Surrogate-model predictions

We ran surrogate HSE06 hybrid DFT on Mn on Al's site next to interstitial Mn in wurtzite AlN (P63mc) and found that its E_bind (Mn_Al⁰ + Mn_i²⁺ -> (Mn_Al–Mn_i)²⁺, positive = bound) is 1.32 eV.
We ran ML-estimated HSE06 hybrid DFT on the lanthanum-chromium pair (La_Hf–Cr_i) in o-hafnium oxide (#29) and found that its E_bind (neutral pair from neutral constituents, positive = bound) is 3.62 eV.